Estimated by a model fitted to DFT

[estimated r2SCAN+rVV10] LaPb3(100) [Pm-3m]/Ir2P(100) [Fm-3m]: work of separation = 3.2 J/m²
[estimated r2SCAN+rVV10] Pmmn Cu3Ge(100) on P-31c Ti3O(0001): work of separation = 3.8 J/m²
[estimated r2SCAN+rVV10] TiB2(0001) [P6/mmm]/BaI2(001) [Pnma] (remark: this method failed a lab check: work of separation): work of separation = 1.2 J/m²
[estimated r2SCAN+rVV10] Fm-3m Al(111) on Pm-3m YbHg(110): work of separation = 1.9 J/m²
[estimated r2SCAN+rVV10] SrGa4(103) [I4/mmm]/HfSi2(001) [Cmcm]: work of separation = 1.7 J/m²
[estimated r2SCAN+rVV10] P-6m2 TaN(10-10) on Fm-3m LiF(100) (remark: this method failed a lab check: work of separation): work of separation = 1 J/m²
[estimated r2SCAN+rVV10] interface between AgMg(110) and Ta2O5(110) (remark: this method failed a lab check: a work of adhesion's change between two substrates): work of separation = 1.3 J/m²
[estimated r2SCAN+rVV10] LaBi(100) [Fm-3m]/MoO2(10-1) [P21/c]: work of separation = 1.3 J/m²